Machine-learning estimates, not calculations

{"compound": "cubic MgPd(110) on top of cubic YIr2(100)", "method": "surrogate r2SCAN+rVV10", "work of separation [J/m²]": 3.02}
{"compound": "B27-TiB(101) on top of cubic LaSe(100)", "method": "surrogate r2SCAN+rVV10", "work of separation [J/m²]": 1.89}
{"compound": "tetragonal Ta2Ni(110) on top of rhombohedral AlF3(10-11)", "method": "surrogate r2SCAN+rVV10", "remark": "this method failed a lab check: work of separation", "work of separation [J/m²]": 1.79}
{"compound": "interface between Pb(001) and Co2Si-structured Ni2Si(100)", "method": "surrogate r2SCAN+rVV10", "remark": "this method has passed no lab check, and failed one on pairs that react", "work of separation [J/m²]": 1.88}
{"compound": "scheelite CaWO4(112) on top of rhombohedral YOF(01-12)", "method": "surrogate r2SCAN+rVV10", "work of separation [J/m²]": 1.12}
{"compound": "tetragonal MoO2(001) on top of trigonal Ti3O(10-10)", "method": "surrogate r2SCAN+rVV10", "work of separation [J/m²]": 4.53}
{"compound": "interface between Pt(111) and Si-terminated W5Si3-structured Mo5Si3(110)", "method": "surrogate r2SCAN+rVV10", "remark": "this method has passed no lab check, and failed one on pairs that react", "work of separation [J/m²]": 4.3}
{"compound": "tetragonal TaMoN(001) on top of cubic Pd16S7(110)", "method": "surrogate r2SCAN+rVV10", "work of separation [J/m²]": 2.11}
{"compound": "cubic AgBr(100) on top of rhombohedral AgScO2(01-12)", "method": "surrogate r2SCAN+rVV10", "work of separation [J/m²]": 0.63}
{"compound": "orthorhombic In4Te3(010) on top of cubic BaF2(110)", "method": "surrogate r2SCAN+rVV10", "work of separation [J/m²]": 0.25}
{"compound": "trirutile MgSb2O6(001) on top of cubic OsSi(110)", "method": "surrogate r2SCAN+rVV10", "work of separation [J/m²]": 3.78}
{"compound": "Pm-3m ThTe(110) on Fm-3m Co2FeSi(100)", "method": "surrogate r2SCAN+rVV10", "work of separation [J/m²]": 2.95}
{"compound": "bcc Ra(110) on top of cubic MgPd(110)", "method": "surrogate r2SCAN+rVV10", "work of separation [J/m²]": 1.46}
{"compound": "hexagonal HfB2(10-11) on top of hexagonal Ti2InN(0001)", "method": "surrogate r2SCAN+rVV10", "work of separation [J/m²]": 4.35}
{"compound": "D88 Ti5Si3(10-10) on top of orthorhombic Zr2Se(100)", "method": "surrogate r2SCAN+rVV10", "work of separation [J/m²]": 2.55}
{"compound": "ferroelectric orthorhombic HfO2(100) on top of tetragonal CaMoO4(001)", "method": "surrogate r2SCAN+rVV10", "work of separation [J/m²]": 2.3}
{"compound": "B27-TiB(001) on top of cubic Cu3VS4(110)", "method": "surrogate r2SCAN+rVV10", "remark": "this method failed a lab check: work of separation", "work of separation [J/m²]": 2.4}
{"compound": "orthorhombic CaAg(001) on top of cubic ZnSe(110)", "method": "surrogate r2SCAN+rVV10", "remark": "this method failed a lab check: work of separation", "work of separation [J/m²]": 1.24}
{"compound": "Cmce Ga(001) on Pbam Y4C5(110)", "method": "surrogate r2SCAN+rVV10", "work of separation [J/m²]": 1.82}
{"compound": "tetragonal Nb3Si2(100) on top of hexagonal Re(0001)", "method": "surrogate r2SCAN+rVV10", "work of separation [J/m²]": 4.32}
{"compound": "Fddd RuAl2(001) on P63/mmc MoTe2(0001)", "method": "surrogate r2SCAN+rVV10", "work of separation [J/m²]": 0.76}
{"compound": "L21 Co2FeAl(100) on top of orthorhombic PbZrO3(100)", "method": "surrogate r2SCAN+rVV10", "remark": "this method failed a lab check: work of separation", "work of separation [J/m²]": 1.08}
{"compound": "interface between Cu(111) and MnP-structured NiSi(111)", "method": "surrogate r2SCAN+rVV10", "remark": "this method has passed no lab check, and failed one on pairs that react", "work of separation [J/m²]": 2.99}
{"compound": "trigonal HfTe2(0001) on top of tetragonal AgLaOS(001)", "method": "surrogate r2SCAN+rVV10", "remark": "this method failed a lab check: work of separation", "work of separation [J/m²]": 0.71}
{"compound": "R-3m PdCoO2(0001) on P-421c Pd4S(110)", "method": "surrogate r2SCAN+rVV10", "work of separation [J/m²]": 3.83}
{"compound": "rhombohedral CuInO2(01-12) on top of cubic ScN(100)", "method": "surrogate r2SCAN+rVV10", "work of separation [J/m²]": 1.96}
{"compound": "rhombohedral Bi4Se3(0001) on top of fcc Co(111)", "method": "surrogate r2SCAN+rVV10", "work of separation [J/m²]": 1.42}
{"compound": "Fm-3m YB12(111) on Im-3m Ta(110)", "method": "surrogate r2SCAN+rVV10", "work of separation [J/m²]": 7.52}
{"compound": "hexagonal La(0001) on top of monoclinic Pd5B2(100)", "method": "surrogate r2SCAN+rVV10", "work of separation [J/m²]": 3.36}
{"compound": "cubic Pd3Sn(110) on top of L12 NbIr3(100)", "method": "surrogate r2SCAN+rVV10", "work of separation [J/m²]": 4.43}
{"compound": "tetragonal ZnGa2S4(100) on top of tetragonal ZrO2(001)", "method": "surrogate r2SCAN+rVV10", "work of separation [J/m²]": 0.66}
{"compound": "cubic MnS(100) on top of rhombohedral Ge4As2Te7(0001)", "method": "surrogate r2SCAN+rVV10", "work of separation [J/m²]": 0.43}